Surrogate-model predictions for known or invented materials.

C12H5N5O2S6(11-1) (P-1), from the bulk band edges; ML-r²SCAN; valence band maximum below the vacuum level 5.43 eV
RaSr2O3 (Immm), (010) surface, from the bulk band edges; ML-HSE; valence band maximum below the vacuum level 4.01 eV
C6H16Br4CuN2(10-1) (P-1), from the bulk band edges; ML-HSE; valence band maximum below the vacuum level 6.67 eV
Ga7Se10(100) (C2), from the bulk band edges; ML-HSE; valence band maximum below the vacuum level 6.13 eV
KAc2F12(001) (P-1), from the bulk band edges; ML-HSE; valence band maximum below the vacuum level 10.15 eV
stannous selenide (SnSe) (Cm), (001) surface, from the bulk band edges; ML-r²SCAN+rVV10; valence band maximum below the vacuum level 4.55 eV
CoRu11O48(010) (P1), from the bulk band edges; ML-r²SCAN; valence band maximum below the vacuum level 8.07 eV
Mg2Ga2GeO7(021) (Pbca), from the bulk band edges; ML-HSE; valence band maximum below the vacuum level 8.44 eV
RbBC2S2N4(01-12) (R-3), from the bulk band edges; ML-r²SCAN; valence band maximum below the vacuum level 6.22 eV
RbErS2(01-15) (R-3m), from the bulk band edges; ML-r²SCAN+rVV10 (remark: 4f levels left out); valence band maximum below the vacuum level 4.73 eV
Sr2InNbO6(111) (Fm-3m), from the bulk band edges; ML-r²SCAN+U; valence band maximum below the vacuum level 4.58 eV
Cs3SrCd2F9 (P-3m1), (10-10) surface, from the bulk band edges; ML-HSE; valence band maximum below the vacuum level 7.84 eV
rubidium diuranate (Rb2U2O7) (C2/m), (11-1) surface, from the bulk band edges; ML-r²SCAN; valence band maximum below the vacuum level 5.37 eV
C3H9NOSi (P21/c), (110) surface, from the bulk band edges; ML-HSE; valence band maximum below the vacuum level 6.40 eV
Li2MoSe3S (C2/m), (20-1) surface, from the bulk band edges; ML-HSE; valence band maximum below the vacuum level 5.85 eV
sodium monosulfide (Na2S) (Fm-3m), (110) surface, from the bulk band edges; ML-HSE; valence band maximum below the vacuum level 5.41 eV
As2TeS2(010) (Pnn2), from the bulk band edges; ML-HSE; valence band maximum below the vacuum level 5.69 eV
AgCu7Ga8O16(02-21) (R3), from the bulk band edges; ML-r²SCAN; valence band maximum below the vacuum level 5.14 eV
La2BiLiS5(001) (Pnma), from the bulk band edges; ML-HSE; valence band maximum below the vacuum level 5.58 eV
LiMnF3(10-12) (P3c1), from the bulk band edges; ML-r²SCAN+U; valence band maximum below the vacuum level 6.48 eV
Sr2SeS(100) (P4/mmm), from the bulk band edges; ML-HSE; valence band maximum below the vacuum level 5.19 eV
CoGeO3 (Pmma), (201) surface, from the bulk band edges; ML-r²SCAN+U; valence band maximum below the vacuum level 6.41 eV
CaBiGaB2O7 (Cmm2), (001) surface, from the bulk band edges; ML-r²SCAN; valence band maximum below the vacuum level 5.68 eV
tristrontium aluminate (Sr3Al2O6) (R-3), (01-12) surface, from the bulk band edges; ML-HSE; valence band maximum below the vacuum level 5.09 eV
Ba2PoO5(11-2) (C2/c), from the bulk band edges; ML-HSE; valence band maximum below the vacuum level 6.54 eV
Ba7Nb(LaO3)6(3-2-12) (R-3), from the bulk band edges; ML-HSE; valence band maximum below the vacuum level 2.35 eV
calcium triphosphide (CaP3) (C2/m), (110) surface, from the bulk band edges; ML-r²SCAN; valence band maximum below the vacuum level 3.84 eV
C6H13FO5(10-2) (P21), from the bulk band edges; ML-HSE; valence band maximum below the vacuum level 7.35 eV
Ca6ScN5(21-30) (P63/mcm), from the bulk band edges; ML-r²SCAN; valence band maximum below the vacuum level 2.42 eV
C2H16N4O18P2Np2(100) (P-1), from the bulk band edges; ML-r²SCAN+rVV10; valence band maximum below the vacuum level 6.86 eV
SrGa2O(BO3)2 (R32), (0001) surface, from the bulk band edges; ML-r²SCAN; valence band maximum below the vacuum level 4.75 eV
Rb3BSb2(001) (C2/c), from the bulk band edges; ML-HSE; valence band maximum below the vacuum level 2.79 eV